Surrogate-model predictions

estimated HSE06 run on 4H-SiC, Au on Si's site next to Ga on C's site (remark: shallow levels aren't counted) finished: thermodynamic +1/0 level above the valence band = 0.67 eV
estimated HSE06 run on monoclinic HfO2 [P21/c], Cd substituting for Hf paired with interstitial O (remark: shallow levels aren't counted) finished: transition level below conduction band (-1/-2) = 4.03 eV